Surrogate-model predictions for possibly hypothetical materials (not simulated directly).

Compound  Symmetry  Case  Theory  Result
Mo3Fe4  P63/m  (10-10) surface  ML-r2SCAN  adsorption energy of COOH by r2SCAN -2.17 eV
cesium lanthanum sulfate  P2₁/c, monoclinic  (0 0 1) facet  ML-r2SCAN  adsorption energy of H by r2SCAN 1.40 eV
Bi2Zr3Ge3  Pmmm  (112) surface  ML-RPBE  adsorption energy of N by RPBE -0.47 eV
Sr5CdGe2P4  I4/mcm  (102) surface  an ML model of the study of adsorption in HSE06 (starting from r²SCAN+rVV10's structures)  adsorption energy of S by HSE06 -1.63 eV